Every entry in this file is a machine-learned estimate of what the listed functional would return, not a calculated or measured result. Some random noise has been added.

Turning to a layer of In(101) on a substrate of SiO2(101) (α-cristobalite structure) with F at a coverage of 1.11 ML sandwiched between them (remark: this method failed a lab check: a work of adhesion's change between two substrates), the ML-estimated r2SCAN+rVV10 relaxed film-substrate work of separation amounts to 0.4 J/m2.
The short answer is that the ML-estimated HSE06 neutral complex binding energy for the 1NN complex of the Na-on-Ge substitution with Ca at a site normally held by Ge in SiGe, ordered as zinc blende (the real alloy is random) is 2.72 eV.
According to ML-estimated HSE06, the binding energy (neutral pair relative to its separate neutral parts, positive if bound) for a single Au interstitial and substitutional Pt on the Si site in adjacent positions in the SiGe, ordered as zinc blende (the real alloy is random) lattice equals 1.74 eV.
If ML-estimated r2SCAN is used for a layer of Cu(111) on a substrate of IrO2(101) (rutile structure) with a sheet density of 8.2e14 N atoms per cm² sandwiched between them (remark: not checked against measurements), the resulting work of adhesion (energy per area to part the interface into relaxed surfaces, leaving the impurity where the energy is lower) is about 0.81 J/m2.
We report the ML-estimated r2SCAN film-substrate work of separation (including relaxation, with the impurity remaining on the surface where it is more stable) for RuAl(110) bonded to ζ-Fe2N-type W2C(111) with 6.8 atoms/nm² of N in between (remark: not checked against measurements) as 2.62 J/m².
ML-estimated HSE06 predicts the complex binding energy (sum of the two neutral formation energies minus that of the neutral pair) for the first-neighbour pair formed by Ba occupying one Ca site and Te substituting for F in CaF2 (Fm-3m) to be about 0.3 eV.
